Sr4SeS3 (space group P-1), Ti on Sr's site / ML-r2SCAN+rVV10, against HSE06's band edges / min(ET − EV, EC − ET) for the deepest defect level 1.25 eV
tetragonal SmBi2O4Br (space group P4/mmm), Ta_Bi / ML-r2SCAN, against HSE06's band edges (remark: 4f levels left out) / min(ET − EV, EC − ET) for the deepest defect level 0.51 eV